Neural-network predictions for possibly hypothetical materials:

Crystal & Space group & Case & Method & Remark & Result \\
\hline
triclinic GeTi$_{3}$O$_{8}$ & P$\bar{1}$ & - & ML-DFT (r2SCAN) & - & incompressibility 204 GPa \\
cubic NiTc & F$\bar{4}$3m & (110) slab & ML-DFT (r2SCAN) & - & work function Φ 4.87 eV \\
Mo$_{5}$Si$_{3}$(110)/B$_{6}$P(10$\bar{1}$1) interface & - & - & ML-r2SCAN+rVV10 with HSE06 band edges & this method failed a lab check & φ$_{Bn}$ 1.37 eV \\
monoclinic ZnAl$_{31}$As$_{31}$Po & Cm & - & ML-DFT (r2SCAN) & - & incompressibility 74 GPa \\